Machine-learning estimates, not calculations

When the rhombohedral PdCoO2 (0001)/ilmenite-type CaSnO3 (01-12) interface is calculated with surrogate r2SCAN+rVV10 (remark: this method failed a lab check: work of separation), the work of separation is 2.2 J/m².

When I4/mmm In(001) on Fd-3m ZnGa2O4(110) is calculated with surrogate r2SCAN+rVV10 (remark: this method failed a lab check: work of separation), the work of separation is 1.1 J/m².

When the tetragonal NbP (001)/anti-ThCr2Si2-type La2BiO2 (101) interface is calculated with surrogate r2SCAN+rVV10, the work of separation is 2.3 J/m².

When the β-DyH2 (111)/cubic PtSn2 (110) interface is calculated with surrogate r2SCAN+rVV10, the work of separation is 1.6 J/m².

We ran surrogate r2SCAN+rVV10 on the cubic V3Sn (100)/MAX-phase V2GaC (0001) interface and found that its work of separation is 4.6 J/m².

We ran surrogate r2SCAN+rVV10 on the Cu3Au-type HfIr3 (111)/orthorhombic VB (010) interface and found that its work of separation is 5.3 J/m².

When Cmcm SrSn(010) on I4/mmm Gd2BiO2(101) is calculated with surrogate r2SCAN+rVV10, the work of separation is 0.9 J/m².

We ran surrogate r2SCAN+rVV10 on the TiC (110)–RuAl (110) interface (remark: this method has passed no lab check, and failed one on pairs that react) and found that its work of separation is 4.6 J/m².